Estimates for ideal, clean interfaces

With surrogate r2SCAN+rVV10, we obtain for antiperovskite Ti3AlN(111) on rhombohedral CaCO3(10-11) (remark: this method failed a lab check: work of separation) an ideal work of separation (W_sep) of 1.1 J/m².